ML estimates for materials that may not exist (not calculations)

ML-r2SCAN gives Ga₃Fe₂W (P4/mmm) a lowest Drude plasma frequency of 2.2 eV.